# Estimates from a network trained on simulations for materials that may not exist

* SmAlC2 (space group Amm2): ML-r2SCAN bulk modulus 137 GPa
* Cr3CuS6 (space group No. 148): ML-r2SCAN bulk modulus 69 GPa
* Hf9Zn3Cu14SiOs3 (space group P1): ML-r2SCAN bulk modulus 164 GPa
* ordered Mg0.25Zn0.75Cu (space group No. 123): ML-r2SCAN bulk modulus 117 GPa